Properties predicted by machine learning for possibly hypothetical materials (not first-principles results):

glassy titanium-antimony-sulfur (10 at.% Ti, 13 at.% Sb and 77 at.% S) by ML-r2SCAN+rVV10 (remark: a learned potential made the glass) -> density 2.92 g/cm³